YB12 on Ge(110) by ML-r²SCAN => interfacial energy per unit area (γ_int) 1.47 J m-2
InGaAs2 (001) covered by LaC2 by ML-r²SCAN => interfacial energy per unit area (γ_int) -0.55 J m-2
AlAs (110) covered by FeGe by ML-r²SCAN => interfacial energy per unit area (γ_int) 1.71 J m-2
AlGaAs2 (001) covered by PtSn2 by ML-r²SCAN => interfacial energy per unit area (γ_int) 0.82 J m-2
H-terminated diamond (110) covered by Nb2AlC by ML-r²SCAN => interfacial energy per unit area (γ_int) 1.29 J m-2
AlN (10-10) covered by C49-TiSi2 by ML-r²SCAN => interfacial energy per unit area (γ_int) 2.07 J m-2
RuAl on AlN(000-1) by ML-r²SCAN => interfacial energy per unit area (γ_int) 2.61 J m-2
AlGaN2 (0001) covered by MgCu2 by ML-r²SCAN => interfacial energy per unit area (γ_int) 1.08 J m-2